Neural-network predictions for real and hypothetical materials (not first-principles results):

ML-r²SCAN+rVV10 with HSE06 band edges predicts that the 4H SiC (11-20)/SnSe (010) (Cmcm) heterojunction has a valence-band offset (film minus the substrate) of -1.12 eV. ML-r²SCAN+rVV10 with HSE06 band edges predicts that the KTaO3 (110) (Pm-3m)/ScF3 (110) (Pm-3m) heterojunction, coincidence cell 2 has a valence-band offset (film minus the substrate) of 3.14 eV. ML-r²SCAN+rVV10 with HSE06 band edges gives the Cu2GeS3 (010) (Cc)/CdTe (110) (F-43m) heterojunction a valence-band offset (film minus the substrate) of 0.21 eV. ML-r²SCAN+rVV10 with HSE06 band edges gives the GaAs (111)B (F-43m)/LaOF (101) (P4/nmm) heterojunction a valence-band offset (film minus the substrate) of 2.96 eV. ML-r²SCAN+rVV10 with HSE06 band edges gives the La2SiO5 (010) (P21/c)/BaGeO3 (001) (P212121) heterojunction a valence-band offset (film minus the substrate) of 0.55 eV. ML-r²SCAN+rVV10 with HSE06 band edges predicts that the CeO2 (111) (Fm-3m)/ZrO2 (111) (Fm-3m) heterojunction has a valence-band offset (film minus the substrate) of -0.17 eV. ML-r²SCAN+rVV10 with HSE06 band edges gives the Hg3S2Cl2 (100) (I213)/CuPN2 (100) (I-42d) heterojunction a valence-band offset (film minus the substrate) of -1.10 eV. ML-r²SCAN+rVV10 with HSE06 band edges gives Pn-3m SiC2N4(111) on P42/mmc PtS(112) a valence-band offset (film minus the substrate) of -1.40 eV. ML-r²SCAN+rVV10 with HSE06 band edges predicts that I4/mmm Bi2O2Se(103) on Pnma YCrO3(001) has a valence-band offset (film minus the substrate) of 0.77 eV. ML-r²SCAN+rVV10 with HSE06 band edges predicts that the Ba2TiSi2O8 (100) (P4bm)/AlAs (110) (F-43m) heterojunction has a valence-band offset (film minus the substrate) of -3.94 eV. ML-r²SCAN+rVV10 with HSE06 band edges predicts that the BaHfN2 (001) (P4/nmm)/Sr2B2O5 (001) (P21/c) heterojunction has a valence-band offset (film minus the substrate) of 3.33 eV. ML-r²SCAN+rVV10 with HSE06 band edges predicts that the HfSiO4 (100) (I41/amd)/CuBS2 (101) (I-42d) heterojunction has a valence-band offset (film minus the substrate) of -3.75 eV. ML-r²SCAN+rVV10 with HSE06 band edges gives Fm-3m SrF2(110) on Fm-3m CaF2(110) a valence-band offset (film minus the substrate) of -0.07 eV. ML-r²SCAN+rVV10 with HSE06 band edges predicts that the SnTe (100) (Fm-3m)/SnO2 (100) (P42/mnm) heterojunction, coincidence cell 2 has a valence-band offset (film minus the substrate) of 3.75 eV. ML-r²SCAN+rVV10 with HSE06 band edges predicts that the CaSe (100) (Fm-3m)/CdCN2 (01-12) (R-3m) heterojunction has a valence-band offset (film minus the substrate) of 0.75 eV. ML-r²SCAN+rVV10 with HSE06 band edges predicts that P4/nmm LiOH(001) on F-43m SiC(110), fit 3 has a valence-band offset (film minus the substrate) of -1.89 eV.